# Estimates from a network trained on simulations for known or invented materials (not calculations)

| compound | space group | system | functional | formation energy E_f [eV] |
|---|---|---|---|---|
| Au2Ta2C3 | C2/m, no. 12 | neutral Ta vacancy, Ta-rich regime | ML-DFT-r2SCAN | 4.5 |
| Sr3CaNb2N6 | P21/c | neutral N vacancy, N-rich | ML-DFT-r2SCAN | 3.4 |
| SnK3Cl6 | R-3, no. 148 | neutral Cl vacancy, Cl-rich regime | ML-r2SCAN+rVV10 | 2.4 |
| Bi7CuV2Hf17 | Pmm2, no. 25 | neutral Bi vacancy, Bi-rich regime | ML-DFT-r2SCAN | 3.4 |
| SnHgAs2 | I-42d, no. 122 | neutral Sn vacancy, Sn-rich regime | ML-r2SCAN+rVV10 | 1.8 |
| K2TeSe3 | P2_13, no. 198 | neutral K vacancy, K-rich regime | ML-r2SCAN+rVV10 | 3.9 |
| Sr2Si3Ga5 | Ibam, no. 72 | neutral Si vacancy, Si-rich regime | ML-DFT-r2SCAN | 0.1 |
| Ni3MgO4 | Pm-3m, no. 221 | neutral O vacancy, O-rich regime | ML-DFT-r2SCAN | 4.7 |